Approximate values from a learned model for materials that may not exist (not calculations).

CrV7Mg4Hf2O20 (C2/m) by ML-r²SCAN+U → B/G ratio 2.4
Ca2La14CoAu10 (I4/mmm) by ML-DFT (r2SCAN) → B/G ratio 3.2